Calculated results with some random noise added

Q: What does approximate HSE give for a nearest-neighbor H(i)–v(O) pair in beta-gallium(III) oxide (remark: the atom fills the vacancy; at or just beyond a band edge in HSE06)?
A: The ε(1+/1-) − Ev is 4.08 eV.

Task: estimate the approximate HSE result for a nearest-neighbor v(Al)–Ca(La) pair in rhombohedral LAO (remark: the host may rearrange around Ca_La–v_Al(0)).
Answer: ε(0/4-) − Ev 1.21 eV

Task: estimate the approximate HSE result for B on Si's site next to Si on N's site in beta-Si3N4 in P63/m (remark: B_Si–Si_N(0) can rearrange into a lower defect; B_Si–Si_N(-2) can rearrange into a lower defect; B_Si–Si_N can rearrange into a lower defect).
Answer: ε(0/2-) − Ev 3.49 eV

Task: estimate the approximate HSE result for a nearest-neighbor P(S)–Nb(Mo) pair in 2H-molybdenum disulphide.
Answer: ε(1-/2-) − Ev 0.59 eV